Within an ML model of a dielectric-dependent hybrid with spin–orbit coupling, the junction between PbZr₀.₅Ti₀.₅O₃ and KTa₀.₅Nb₀.₅O₃, pseudomorphic on KTaO₃(001) (remark: this method failed a lab check) is found to have a hole barrier from the first layer into the second of 1.0 eV. Within ML-r²SCAN+U and HSE06, Sr₃MnO₅ [I4/mcm, No. 140] is found to have an electronic permittivity of 3.8.